Estimates from a network trained on simulations for materials that may not exist.

We ran ML-r2SCAN and r2SCAN+rVV10 on B2As in Fddd and found that its static permittivity is 7.8. When Tl3BiI6 in P2_1/c is calculated with ML-r2SCAN+rVV10, the energy of formation is -0.64 eV/atom. We ran ML-r²SCAN on BaY3Mn2P4Pd16 in P4/mmm and found that its estimated band gap is 0.00 eV. When Ti2Pt in I4/mmm is calculated with ML-r2SCAN, quasi-harmonic to first order, the mean linear thermal expansion at 300 K by r2SCAN is 9.1 10⁻⁶/K. We ran ML-r2SCAN and r2SCAN+rVV10 on ZrS6F2 in P4_2 and found that its electronic permittivity is 4.53. We ran ML-r²SCAN on the (311) facet of CoPd7 in Fm-3m and found that its adsorption energy of S by r2SCAN is -2.08 eV. We ran ML-r²SCAN on the a-SiO2/a-HfO2 interface with Th–Mg oxide interlayer (cation ratio 75:25) (remark: a learned potential made the glass; this method failed a lab check; the HfO2 is largely crystalline) and found that its threshold shift is -0.387 V. When Sr2Pt2Au in Immm is calculated with ML-r2SCAN+rVV10, the shear modulus is 32.3 GPa. We ran ML-HSE on Hf4H7C2N3O in Pca2_1 and found that its estimated band gap is 1.18 eV. When the (110) surface of Er12Sc4Ti2Al in P4/nbm is calculated with ML-r²SCAN, the work function is 3.19 eV. We ran ML-r²SCAN on Y12Ga3Bi3CN2 in R3m and found that its energy of formation is -0.97 eV/atom. When glassy silicon aluminum tantalum oxide (Si0.37Al0.35Ta0.28O1.965) is calculated with an ML model of a learned potential, the density is 3.86 g/cm³. When the interface of InAs1−xPx (x = 0.5625) with In0.0625Al0.9375As0.125Sb0.875 grown on InP(001) is calculated with ML-HSE06+SOC (remark: this method failed a lab check), the electron barrier from the first layer into the second is 0.79 eV. When R-3 Zn2SiO4(11-20) on Cmcm Ta3N5(001) is calculated with ML-r2SCAN+rVV10 with HSE06 band edges, the valence offset (film less substrate) is -2.04 eV. We ran ML-HSE on Mg3B6C8 in C2/c and found that its electronic permittivity is 7.22. When the (110) surface of Mg8Zn2Ga3 in Cmmm is calculated with ML-r²SCAN, the surface energy is 0.77 J/m2.